ML-r2SCAN+rVV10 gives amorphous Zn63As20In17 oxide (remark: a learned potential made the glass) a density of 5.57 g/cm^3.

ML-r2SCAN+rVV10 with HSE06 band edges predicts that a film of Ag(001) on K-terminated KMgF3(001) has a Schottky barrier height for electrons of 5.30 eV.